The numbers that follow are not calculations or measurements: all are machine-learned estimates of what the specified method would give. Some random noise has been added.

In this work, the neutral-state binding energy for Ge at a site normally held by Y paired with Cd at a site normally held by Y at nearest-neighbour distance in bixbyite Y2O3 at the estimated HSE06 level is 4.4 eV.
Modelling the O_i defect adjacent to one Mn atom in place of a host Ge atom in SiGe with estimated HSE06, one finds that the binding energy (separated minus paired, all defects neutral) is 1.1 eV.
Property: pair binding energy; system: substitutional Ca on the Ga site paired with an interstitial Fe atom at nearest-neighbour distance in Ga2O3 (C2/m) (remark: all defects neutral); estimated HSE06 value: 3.6 eV.
The estimated HSE06 data give the binding energy (energy released when two neutral defects form a neutral pair) for one Sn atom in place of a host Si atom as a nearest neighbour of the Co interstitial in SiC (F-43m) as 0.3 eV.
